{"compound": "triclinic La8PtNb6MoO32", "space_group": "P1", "system": "(-313) surface", "method": "ML-r²SCAN", "specific surface energy [J/m^2]": 0.99}
{"compound": "tetragonal palladium(II) selenide", "space_group": "P4_2/m", "system": "(101) surface, from the bulk band edges", "method": "ML-r²SCAN", "ionisation energy [eV]": 5.64}
{"compound": "Cu2CdGeTe4", "space_group": "Pmn21", "method": "ML-r²SCAN+rVV10", "E_form [eV/atom]": -0.19}
{"compound": "tetragonal Ba3Ir2O7", "space_group": "I4/mmm", "method": "ML-r²SCAN", "plasma frequency [eV]": 2.81}
{"compound": "Hg9S6Br2Cl4", "space_group": "I-4", "system": "(100) surface", "method": "ML-r²SCAN+rVV10", "specific surface energy [J/m^2]": 0.32}
{"compound": "Fm-3m NaCl(110) on F-43m AlSb(110), fit 2", "method": "ML-r²SCAN+rVV10", "remark": "this method failed a lab check", "work per unit area to separate the interface into two free surfaces [J/m^2]": 0.58}
{"compound": "Zn(0001) on Al2O3(11−20) (corundum structure)", "method": "ML-r²SCAN+rVV10 with HSE06 band edges", "n-type Schottky barrier [eV]": 2.57}
{"compound": "GaBr3", "space_group": "P-3c1", "method": "ML-r²SCAN0", "remark": "without LO-TO splitting", "highest optical phonon frequency at Γ [cm^-1]": 267}
{"compound": "non-crystalline Ge0.08As0.28Te0.5Se0.14", "method": "ML-HSE", "remark": "a learned potential made the glass", "predicted gap without tail states [eV]": 1.49}
{"compound": "Ca3MgGa2Te3S4", "space_group": "P-42m", "method": "ML-r²SCAN+rVV10", "static dielectric constant κ": 11.8}
{"compound": "cubic MnCoPtSi", "space_group": "F-43m", "method": "ML-r²SCAN", "plasma frequency [eV]": 5.45}
{"compound": "BaTiO3/K0.5Ag0.5Ta0.5Nb0.5O3 heterojunction, strained to Sr0.5Pb0.5Hf0.75Ti0.25O3 (001)", "method": "an ML model of a dielectric-dependent hybrid + spin-orbit coupling", "remark": "this method failed a lab check", "band offset CBM(second layer) − CBM(first layer) [eV]": -0.08}
{"compound": "cubic iron rhodium", "space_group": "Fd-3m", "system": "(111) surface", "method": "ML-r²SCAN", "specific surface energy [J/m^2]": 2.34}
{"compound": "orthorhombic SbV3O9", "space_group": "Cmc2_1", "system": "(510) surface, from the bulk band edges", "method": "ML-r²SCAN+U", "ionisation energy [eV]": 8.00}
{"compound": "orthorhombic CaRu2B6", "space_group": "Immm", "method": "ML-r²SCAN", "ρ(300 K) [μΩ-cm]": 36.7}
{"compound": "monoclinic La3MoO6", "space_group": "P2_1/c", "method": "ML-r²SCAN", "G [GPa]": 46.7}
{"compound": "I4_1/amd HfSiO4(100) on top of Fm-3m YN(100)", "method": "ML-r²SCAN+rVV10", "remark": "this method failed a lab check", "work per unit area to separate the interface into two free surfaces [J/m^2]": 1.08}
{"compound": "monoclinic Mg4FeTaN6", "space_group": "Cm", "system": "(010) surface", "method": "ML-r²SCAN", "r²SCAN ΔE_ads(Cl) [eV]": -1.57}
{"compound": "non-crystalline Hf0.35Ti0.1As0.17Sb0.38", "method": "ML-r²SCAN with HSE06's shift", "remark": "a learned potential made the glass; this method failed a lab check", "predicted Eg (Tauc) [eV]": 1.90}
{"compound": "non-crystalline Zr0.52Sn0.42La0.06O1.97", "method": "ML-r²SCAN with HSE06's shift", "remark": "a learned potential made the glass; this method failed a lab check", "predicted Eg (Tauc) [eV]": 4.10}
{"compound": "amorphous Ta73Mo27 oxide", "method": "ML-r²SCAN", "remark": "a learned potential made the glass", "total dielectric constant (electronic + ionic)": 18.5}
{"compound": "HgCd3Te4", "space_group": "P-43m", "system": "O on Te's site", "method": "ML-HSE", "remark": "further charges may be stable", "transition level ε(0/1-) measured from the VBM [eV]": 1.33}
{"compound": "monoclinic lead phosphate", "space_group": "C2/c", "method": "ML-r²SCAN+rVV10", "G [GPa]": 21.6}
{"compound": "amorphous Fe69Nb14In17", "method": "ML-r²SCAN", "remark": "a learned potential made the glass", "formation energy [eV/atom]": 0.20}